Predictions of a model fitted to DFT for real and hypothetical materials.

[ML-r²SCAN] Sc2ZrAs (space group Immm, #71): states at the Fermi level = 0.81 per eV per atom
[ML-r²SCAN] Co3CuYb4 (space group P4/mmm, #123): states at the Fermi level = 1.15 per eV per atom
[ML-r²SCAN] Ca3Au (space group Pnma, #62): states at the Fermi level = 0.82 per eV per atom
[ML-r²SCAN] As8ZnBi2 (space group C2/m, #12): states at the Fermi level = 0.118 per eV per atom
[ML-r²SCAN] Y5Hf3GaRh5 (space group P42/nmc, #137): states at the Fermi level = 0.76 per eV per atom
[ML-r²SCAN] CdPtBi (space group F-43m): states at the Fermi level = 0.340 per eV per atom
[ML-r2SCAN+rVV10] BiSnTe2 (space group Cmcm): states at the Fermi level = 0.437 per eV per atom
[ML-r²SCAN] CaNi4Ga (space group F-43m, #216): states at the Fermi level = 0.596 per eV per atom
[ML-r²SCAN] Sr2AgNi6Ge (space group C2/m, #12): states at the Fermi level = 0.678 per eV per atom
[ML-r²SCAN] Si3Te2Ru4 (space group P-31m, #162): states at the Fermi level = 0.350 per eV per atom
[ML-r²SCAN] BaSiGe2 (space group Pnma, #62): states at the Fermi level = 0.226 per eV per atom
[ML-r²SCAN] Mn2FeNi5 (space group I4/mmm, #139): states at the Fermi level = 0.498 per eV per atom
[ML-r²SCAN] Zn6FeCu2Pd3 (space group R-3, #148): states at the Fermi level = 0.356 per eV per atom
[ML-r²SCAN] Ti6Mn5Co (space group P3m1): states at the Fermi level = 0.75 per eV per atom
[ML-r²SCAN] Zr6NiRu5 (space group Immm, #71): states at the Fermi level = 0.378 per eV per atom
[ML-r²SCAN] Y6Ru2Ga (space group Immm, #71): states at the Fermi level = 0.78 per eV per atom